Surrogate-model predictions

With ML-estimated r²SCAN+rVV10, we obtain for HfRu(100) (Pm-3m)/NiB(010) (Cmcm) a work of separation of 4.2 J/m².
Calculations on Fm-3m NiSi2(111) on Cmce Ga(001) with ML-estimated r²SCAN+rVV10 yield a work of separation of 1.51 J/m².
With ML-estimated r²SCAN+rVV10, we obtain for SrCN2(01-12) (R-3m)/Bi2S3(100) (Pnma) a work of separation of 0.46 J/m².
With ML-estimated r²SCAN+rVV10, we obtain for NbAs(101) (I4_1md)/NiSi(011) (Pnma) a work of separation of 2.5 J/m².
Calculations on MoO2(100) (P4_2/mnm)/BaBr2(001) (Pnma) with ML-estimated r²SCAN+rVV10 (remark: this method failed a lab check: work of separation) yield a work of separation of 0.36 J/m².
Calculations on YSe(100) (Fm-3m)/BaNbO3(100) (Pm-3m) with ML-estimated r²SCAN+rVV10 yield a work of separation of 1.86 J/m².
Calculations on Ta(110) (Im-3m)/TaN(10-11) (P-6m2) with ML-estimated r²SCAN+rVV10 yield a work of separation of 4.9 J/m².
With ML-estimated r²SCAN+rVV10, we obtain for NbGa3(112) (I4/mmm)/Nb3Te(110) (Pm-3n) a work of separation of 4.15 J/m².
Calculations on NbGe2(0001) (P6_222)/CoSi2(111) (Fm-3m) with ML-estimated r²SCAN+rVV10 yield a work of separation of 2.81 J/m².
With ML-estimated r²SCAN+rVV10, we obtain for Co2Si(001) (Pnma)/Pm(0001) (P6_3/mmc) a work of separation of 3.44 J/m².
Calculations on Pm-3m TiRu(100) on C2/m Sr2Ru3O10(10-1) with ML-estimated r²SCAN+rVV10 yield a work of separation of 6.76 J/m².
With ML-estimated r²SCAN+rVV10, we obtain for SrMg(110) (Pm-3m)/Co2MnGe(110) (Fm-3m) a work of separation of 2.48 J/m².
With ML-estimated r²SCAN+rVV10, we obtain for ZrB12(111) (Fm-3m)/CoSn(20-21) (P6/mmm) a work of separation of 3.44 J/m².
With ML-estimated r²SCAN+rVV10, we obtain for Co2MnSi(110) (Fm-3m)/PtCoO2(01-12) (R-3m) a work of separation of 2.76 J/m².
With ML-estimated r²SCAN+rVV10, we obtain for Ni(100) (Fm-3m)/Cu6Sn5(100) (C2/c) a work of separation of 3.18 J/m².
Calculations on Cs(100) (Im-3m)/In(110) (I4/mmm) with ML-estimated r²SCAN+rVV10 yield a work of separation of 0.82 J/m².
With ML-estimated r²SCAN+rVV10, we obtain for Nd(0001) (P6_3/mmc)/CsCuO(010) (Cmcm) (remark: this method failed a lab check: work of separation) a work of separation of 0.4 J/m².
Calculations on NbPd3(001) (I4/mmm)/VTc(110) (Pm-3m) with ML-estimated r²SCAN+rVV10 yield a work of separation of 5.05 J/m².
Calculations on R-3m AgScO2(01-12) on Pa-3 RuTe2(100) with ML-estimated r²SCAN+rVV10 yield a work of separation of 0.64 J/m².
With ML-estimated r²SCAN+rVV10, we obtain for HfH2(101) (I4/mmm)/BiGaO3(010) (Pcca) (remark: this method failed a lab check: work of separation) a work of separation of 0.34 J/m².
With ML-estimated r²SCAN+rVV10, we obtain for I4/mmm OsAl2(001) on P42/mnm SnO2(100) a work of separation of 2.48 J/m².
Calculations on Ta2N(10-10) (P-31m)/C(100) (Fd-3m) with ML-estimated r²SCAN+rVV10 (remark: this method failed a lab check: work of separation) yield a work of separation of 4.11 J/m².
With ML-estimated r²SCAN+rVV10, we obtain for SrTl(111) (Pm-3m)/Cr2AlC(0001) (P6_3/mmc) a work of separation of 2.39 J/m².
With ML-estimated r²SCAN+rVV10, we obtain for P63/mcm Nb5N6(10-10) on Fd-3m Bi2Ir2O7(100) a work of separation of 3.31 J/m².
With ML-estimated r²SCAN+rVV10, we obtain for ScGe2(021) (Cmcm)/PrH2(110) (Fm-3m) a work of separation of 1.6 J/m².
With ML-estimated r²SCAN+rVV10, we obtain for NbSi2(10-10) (P6_222)/YbIn(110) (Pm-3m) a work of separation of 2.41 J/m².
Calculations on TaAs(101) (I4_1md)/BiCuS2(001) (Pnma) with ML-estimated r²SCAN+rVV10 (remark: this method failed a lab check: work of separation) yield a work of separation of 1.41 J/m².
With ML-estimated r²SCAN+rVV10, we obtain for a Pb(111)/Si-terminated Mo3Si(110) stack (remark: this method has passed no lab check, and failed one on pairs that react) a work of separation of 1.28 J/m².
With ML-estimated r²SCAN+rVV10, we obtain for HfGe2(001) (Cmcm)/CaPdF6(01-12) (R-3) (remark: this method failed a lab check: work of separation) a work of separation of 2.64 J/m².
With ML-estimated r²SCAN+rVV10, we obtain for LaSeF(10-12) (P6_3/mmc)/CaCd2P2(0001) (P-3m1) a work of separation of 0.92 J/m².
With ML-estimated r²SCAN+rVV10, we obtain for Al(001) on TaN-ended TaN(11−21) (ε-TaN structure) (remark: this method has passed no lab check, and failed one on pairs that react) a work of separation of 2.49 J/m².
With ML-estimated r²SCAN+rVV10, we obtain for V3Si(110) (Pm-3n)/Pd3S(110) (Cmcm) a work of separation of 5.06 J/m².